crystal; space group; functional; remark; result
Sr2Ca3Hf2Sn3Te15; P-1; ML-PBE0; without LO-TO splitting; highest optical phonon frequency at Γ 210 cm-1
YPt3–diamond(111) interface; -; ML-r²SCAN with HSE06 band edges; this method failed a lab check; Schottky barrier height for electrons 4.17 eV
monolayer BiOCl on Os(0001); -; ML-r²SCAN+rVV10 with HSE06 band edges; this method failed a lab check; Schottky barrier height for electrons -0.11 eV
NiCoP4; P2/m; ML-r2SCAN; -; incompressibility 165 GPa
VC2; C2; ML-HSE06; -; formation energy per atom -0.18 eV per atom
HoRh(110)/InGaN2(100) [wurtzite (11-20)]; -; ML-r²SCAN+rVV10; this method failed a lab check; work of separation W_sep 2.58 J m-2
amorphous Nb22Te59As19; -; ML-r²SCAN+rVV10; a learned potential made the glass; density ρ 5.50 g/cc
glassy Ge17P53Se30 (at.%); -; ML-r²SCAN+rVV10; a learned potential made the glass; Young's modulus E 27.8 GPa